According to ML-r²SCAN, Zn and Fe on each other's sites in Fe9Zn (space group Cmmm) (charge: 0) has a formation energy of a close antisite pair of -0.13 eV.

At the ML-r²SCAN level, the barium manganese oxide Ba2Mn2O5 (space group C2, #5) shows a total (electronic + ionic) dielectric constant of 17.5.

At the ML-HSE06 level, CaAg(SeO3)2 (space group C2/c) shows a clamped-ion dielectric permittivity ε(∞) of 3.71.

At the ML-r²SCAN level, Lu(OH)2Cl (space group P63mc) (at 300 K) shows a phonon thermal conductivity of the isotopically pure crystal of 6.0 W m⁻¹ K⁻¹.

At the ML-r²SCAN level, KRb3Cr4Ag4O16 (space group P-1, #2) shows a conduction-band effective mass of 9.9 m₀.

According to ML-r2SCAN with HSE06 band edges, a N dopant on an O site in yttrium lanthanum oxide YLaO3 (space group Pna21, #33) (remark: further charges may be stable) has a trap level Et − Ev (0/+1) of 1.88 eV.

According to ML-r2SCAN with HSE06's shift, amorphous Fe80Mg20 oxide (remark: a learned potential made the glass; this method failed a lab check) has a predicted Tauc gap of 3.82 eV.

According to ML-PBEsol, MgZr2Ta10GeMo13 (space group P-62m, #189) has a bulk modulus B of 213 GPa.

According to ML-r²SCAN, Gd4GeO4(TaO4)3 (space group P-4m2, #115) has a formation energy from the elements of -3.24 eV/atom.

At the ML-r2SCAN+rVV10 level, CaO(100) [Fm-3m] on a TiNiSn(110) [F-43m] substrate (remark: this method failed a lab check) shows a work of separation (WoS) of 1.13 J/m^2.

At the ML-r2SCAN+U level, MnGa(BO3)2 (space group R-3m, #166) shows a shear modulus of 91 GPa.

At the ML-r2SCAN+rVV10 with HSE06 band edges level, BaCl2(001) [Pnma] contacted by Nb3Ge(111) [Pm-3n] (remark: this method failed a lab check) shows an electron Schottky barrier of 1.58 eV.

At the ML-r2SCAN+rVV10 level, the rubidium indium telluride RbIn5Te8 (space group I-4m2, #119) shows a bulk modulus B of 23.0 GPa.

According to ML-r2SCAN with HSE06 band edges, a Cl dopant on an O site in indium gallium oxide InGaO3 (space group P63/mmc, #194) (remark: further charges may be stable) has a trap level Et − Ev (0/+1) of 3.26 eV.

According to ML-r²SCAN, Mn5(BF4)2F4 (space group P2/c, #13) has a hole effective mass of 16.4 m₀.

At the ML-r²SCAN level, F and Al on each other's sites in Al2SF4 (space group P42/n) (charge: 0) shows a formation energy of a close antisite pair of 7.57 eV.

At the ML-r²SCAN level, (SiO2)0.758(La2O3)0.118(Y2O3)0.093(Sc2O3)0.031 glass (remark: a learned potential made the glass) shows a formation energy of -3.26 eV/atom.

According to ML-r2SCAN and HSE06, the lanthanum aluminum sulfide LaAl2S4 (space group Fmm2, #42) has a total (electronic + ionic) dielectric constant of 11.3.

At the ML-r²SCAN level, the scandium nickel nitride Sc6Ni2N (space group P21/c, #14) shows an unscreened plasma frequency of 1.58 eV.

According to ML-r²SCAN, Ca6Sc4Ge19 (space group F-43m) has a predicted band gap Eg of 0.00 eV.

At the ML model of the study of adsorption in HSE06 (starting from r2SCAN+rVV10's structures) level, a (111) slab of Ni-Be compound NiBe3 (space group Pm-3m, #221) shows a ΔE_ads(CO) at the HSE06 level of -1.53 eV.

At the ML-HSE06 level, the Sc-Ir-Sn compound ScIr2Sn2 (space group Pmmn, #59) shows a predicted band gap Eg of 0.00 eV.

At the ML-HSE06 on a learned potential's paths level, O vacancy (V_{O}) diffusion in lutetium niobium oxide LuNbO4 (space group C2/c, #15) (ion charge: -2, path: the easiest) shows an activation energy for migration of 0.64 eV.

At the ML-r2SCAN+rVV10 level, Ag33Zn16Te51 glass (remark: a learned potential made the glass) shows a formation energy of -0.14 eV/atom.